Machine-learning estimates, not calculations

According to surrogate r2SCAN, Cu on interstitial sites [+2] in SiC (3C) has a migration barrier of 1.92 eV.
At the ML-estimated HSE06 level, interstitial Ba in charge state +2 in GeO2 (rutile) shows a migration enthalpy of 1.65 eV.
At the surrogate r2SCAN level, Bi atom at an interstitial site, q = -1 in ZnS (zinc-blende) shows a migration barrier of 0.88 eV.
At the ML-predicted r2SCAN level, Ru_i, q = +1 in YOF (rhombohedral) shows a rate-limiting migration barrier of 2.12 eV.
According to ML-HSE06, interstitially diffusing Ga, q = +1 in LiTaO3 (rhombohedral) has an activation energy for migration of 1.13 eV.
At the ML-r2SCAN level, As atom at an interstitial site, q = +5 in ZrO2 (tetragonal) shows a migration barrier of 2.71 eV.
According to surrogate r2SCAN, W atom at an interstitial site with charge +1 in Al2O3 (C2/m) (θ-phase) has a kinetic barrier to long-range diffusion of 0.81 eV.